Machine-learning estimates, not calculations

zinc-blende Si₀.₅Ge₀.₅, (B_Ge + Ca_Ge) complex, an ordered alloy
functional: surrogate HSE06
remark: shallow levels aren't counted
charge-state transition level (-3/-2) referenced to the VBM: 1 eV

monoclinic HfO2 [P21/c], La on Hf's site next to P on O's site
functional: surrogate HSE06
binding energy Eb (positive if bound) for neutral defects: 2.69 eV

bixbyite Sc₂O₃, Sr hopping between interstitial positions, q = +2
functional: estimated r2SCAN
migration barrier: 1.99 eV

zinc-blende BAs, v_B-mediated Ca_B diffusion, q = +2
functional: ML-estimated r2SCAN
migration barrier: 3.5 eV

InP (indium phosphide), (Hᵢ + Naᵢ) complex
functional: estimated HSE06
remark: shallow levels aren't counted
charge-state transition level (0/+2) referenced to the VBM: 0.87 eV

Si, (Au_Si + Au_Si) complex
functional: ML-predicted HSE06
remark: shallow levels aren't counted
charge-state transition level (-1/0) referenced to the VBM: 0.67 eV

monoclinic ZrO₂, Te hopping between interstitial positions, q = +2
functional: ML-r2SCAN
migration barrier: 2.28 eV

TaN [P-6m2], Pt migration by the vacancy mechanism, WC-type, on N's site, paired with a vacancy of N
functional: estimated r2SCAN
migration barrier: 4.99 eV

rhombohedral perovskite LaAlO₃, (Sr_La + Y_Al) complex
functional: surrogate HSE06
remark: shallow levels aren't counted
charge-state transition level (0/+1) referenced to the VBM: 0.3 eV

3C-SiC, v_Si-mediated N_Si diffusion, q = +3
functional: ML-HSE06
migration barrier: 7.16 eV

bulk 2H-MoS₂, Ta hopping between interstitial positions, q = +3
functional: surrogate r2SCAN
migration barrier: 1.48 eV

AlN (aluminum nitride), Cr hopping between interstitial positions, q = +2
functional: surrogate r2SCAN
migration barrier: 2.43 eV